Neural-network predictions for materials that may not exist (not first-principles results):

With ML-r2SCAN and r2SCAN+rVV10, we obtain for SrThBr6 (Pmma) a static dielectric constant of 10.6.

Calculations on monoclinic InSbBr$_{6}$ (C2) (evaluated at temperature T = 300 K) with ML-r2SCAN+rVV10 yield an isotopically pure lattice thermal conductivity of 0.65 W/(m K).

With ML-r²SCAN, we obtain for tetragonal SnRu$_{4}$Ta$_{2}$Ge (I4$_{1}$/amd) a bulk modulus of 252 GPa.

Calculations on melt-quenched amorphous Si$_{0.73}$Ba$_{0.27}$O$_{1.73}$ with ML-r2SCAN+rVV10 (remark: a learned potential made the glass) yield a formation energy of -3.10 eV/atom.

Calculations on the rock salt-type LiF(110)/Pd(001) interface with ML-r2SCAN+rVV10 with HSE06 band edges yield an electron barrier of 6.37 eV.

With ML-r2SCAN+rVV10, we obtain for bilayer Ta$_{3}$SiTe$_{6}$ (remark: this method failed a lab check) a work of separation of 0.362 J/m².

Calculations on LaAu2GeSe2S2 (C2) with ML-r2SCAN+rVV10 (remark: without LO-TO splitting) yield a highest zone-center phonon frequency of 358 cm⁻¹.

Calculations on CuTi2O2(VO4)2 (P21/c) with ML-r2SCAN+U yield a formation energy of -2.50 eV per atom.

With ML-r²SCAN, we obtain for triclinic Sn$_{2}$MgSrO$_{6}$ (P$\bar{1}$) (evaluated at temperature T = 300 K) an isotopically pure lattice thermal conductivity of 5.2 W/(m K).

With ML-HSE06, we obtain for S on the In site in orthorhombic In$_{2}$SrS$_{4}$ (Fddd) (remark: further charges may be stable) a transition level above valence band (+1/0) of 1.26 eV.

Calculations on YTe on Ge(111) with ML-r2SCAN with HSE06 band edges (remark: this method failed a lab check) yield an electron barrier of 0.50 eV.

With ML-r2SCAN+rVV10, we obtain for orthorhombic AlSr$_{3}$Sb$_{2}$P (Cmce) (evaluated at temperature T = 300 K) an isotopically pure lattice thermal conductivity of 1.89 W/(m K).